Q: What does ML-r2SCAN+rVV10 give for rhombohedral BaLa$_3$SbTe$_3$ (R3m, rhombohedral)?
A: The formation enthalpy is -1.8 eV atom⁻¹.

Q: What does ML-r2SCAN+rVV10 give for a tetragonal Ta$_2$Ni(110)/cubic Si(110) stack, coincidence cell 2 (remark: this method failed a lab check)?
A: The interface separation energy is 4.5 J/m^2.

Q: What does ML-r2SCAN+rVV10 with HSE06 band edges give for Pm-3m RbAu(110) on P-6m2 GaSe(0001)?
A: The valence band offset (film relative to the substrate) is 2.0 eV.

Q: What does ML-DFT-r2SCAN give for In6Sn5 (I4/mmm)?
A: The shear modulus μ is 8 GPa.

Task: estimate the ML-DFT-r2SCAN result for a monoclinic Ta$_2$SO$_6$(40$\bar{1}$) slab (C2/m, monoclinic).
Answer: surface energy per unit area 0.4 J/m^2

Q: What does an ML model of a learned potential give for melt-quenched amorphous Al$_{0.5}$Si$_{0.38}$La$_{0.12}$O$_x$N$_y$ (N/(N+O) = 0.39)?
A: The volumetric mass density is 3.5 g/cm^3.

Q: What does ML-DFT-r2SCAN give for monoclinic iron vanadium molybdenum nitride Fe$_2$VMoN$_4$ (P2/m, monoclinic)?
A: The formation enthalpy is -0.5 eV atom⁻¹.

Task: estimate the ML-r2SCAN+rVV10 with HSE06 band edges result for cubic InAs(110) on top of rhombohedral RbLaO$_2$(10$\bar{1}$4).
Answer: valence band offset (film relative to the substrate) 1.3 eV